# Neural-network predictions for materials that may not exist

At the ML-r2SCAN and r2SCAN+rVV10 level, AlGaP<sub>2</sub>S<sub>8</sub> (P222) shows a high-frequency relative permittivity of 3.88.
At the ML-HSE06 hybrid DFT level, Tl<sub>3</sub>Sb<sub>11</sub>S<sub>6</sub>O<sub>16</sub> (P-31m) shows a high-frequency relative permittivity of 5.28.
At the ML-HSE06 hybrid DFT level, AgLi<sub>3</sub>Ba<sub>8</sub>O<sub>4</sub>F<sub>12</sub> (Immm) shows a high-frequency relative permittivity of 2.78.
At the ML-r2SCAN meta-GGA level, GdTl<sub>3</sub>I<sub>6</sub> (P-1) shows a r2SCAN high-frequency relative permittivity of 4.81.
According to ML-r2SCAN meta-GGA, AuAgO<sub>2</sub> (P2<sub>1</sub>/c) has a r2SCAN high-frequency relative permittivity of 8.3.
According to ML-r2SCAN meta-GGA, Ni<sub>2</sub>LaSbTeO<sub>9</sub> (P-1) has a high-frequency relative permittivity of 4.03.
According to ML-HSE06 hybrid DFT, Ga2Mo3O12 (Pbcn) has a high-frequency relative permittivity of 3.06.
According to ML-r2SCAN meta-GGA, PuPdCl<sub>6</sub> (C2/m) has a r2SCAN high-frequency relative permittivity of 4.63.